Machine-learning estimates, not calculations

{"formula": "4H-SiC", "case": "Ga on C's site next to Se on Si's site", "xc": "surrogate HSE06", "complex binding energy, Ga_C(-1) + Se_Si(+1) → Ga_C–Se_Si(0) [eV]": 1.52}
{"formula": "GaN", "case": "mobile interstitial Se in the 0 charge state, wurtzite", "xc": "surrogate r2SCAN", "long-range migration barrier [eV]": 1.2}
{"formula": "monoclinic HfO2", "case": "Na interstitial beside a Ti atom occupying a Hf site", "xc": "estimated HSE06", "charge-conserving binding energy for Ti_Hf(+1) + Na_i(+1) → Ti_Hf–Na_i(+2) [eV]": 0.31}
{"formula": "m-ZrO2", "case": "In on Zr's site next to Ti on Zr's site", "xc": "ML-estimated HSE06", "binding energy (Fermi level at the host's own trapped hole's level) [eV]": 0.02}
{"formula": "α-Al2O3", "case": "Li_Al-Si_Al pair", "xc": "surrogate HSE06", "remark": "shallow levels aren't counted", "-1/-3 charge-state transition energy above the VBM [eV]": 7.77}